crystal & symmetry & method & remark & result \\
\hline
amorphous Si81Y13Ta6 oxide & - & ML-r²SCAN & a learned potential made the glass & formation energy per atom -3.02 eV per atom \\
rubidium vanadium fluoride Rb$_2$VF$_4$ & No. 139 & ML-r²SCAN & - & predicted band gap 1.89 eV \\
intermetallic Hf$_3$ZrAg$_2$ & No. 99 & ML-r²SCAN & - & shear modulus μ 53 GPa \\
strontium manganese bromide Sr$_2$MnBr$_6$ & No. 166 & ML-r2SCAN+rVV10 & - & ΔE$_f$ -1.98 eV per atom \\